# A fitted model's guesses (not first-principles results)

When Sr4Ca4GaNi3 (I4mm) is calculated with ML-DFT-r2SCAN, the imaginary part of the interband dielectric function at 2 eV is 10.6.

When Mg11Sc4In2Ga2 (P4/mmm) is calculated with ML-DFT-r2SCAN, the imaginary part of the interband dielectric function at 2 eV is 19.6.

When YAg4In4 (#87) is calculated with ML-DFT-r2SCAN, the imaginary part of the interband dielectric function at 2 eV is 24.8.

We ran ML-DFT-r2SCAN on Mg16VCoNiAs2Ru (#15) and found that its imaginary part of the interband dielectric function at 2 eV is 22.9.

We ran ML-DFT-r2SCAN on Y28Mg7FeCu8Rh16 (#166) and found that its imaginary part of the interband dielectric function at 2 eV is 13.9.

We ran ML-DFT-r2SCAN on SrZn3Al2 (#191) and found that its imaginary part of the interband dielectric function at 2 eV is 27.4.

When La4ScIn3 (#139) is calculated with ML-DFT-r2SCAN, the imaginary part of the interband dielectric function at 2 eV is 20.3.

We ran ML-DFT-r2SCAN on PtCuSc4 (#12) and found that its imaginary part of the interband dielectric function at 2 eV is 15.2.

When Sc3Rh2Si3 (#63) is calculated with ML-DFT-r2SCAN, the imaginary part of the interband dielectric function at 2 eV is 16.2.

We ran ML-DFT-r2SCAN on LaAl4 (#74) and found that its imaginary part of the interband dielectric function at 2 eV is 31.5.

When Sc2HfNi5Si2 (P4/mbm) is calculated with ML-DFT-r2SCAN, the imaginary part of the interband dielectric function at 2 eV is 17.7.

When ZnCoSi (P-62m) is calculated with ML-DFT-r2SCAN, the imaginary part of the interband dielectric function at 2 eV is 19.1.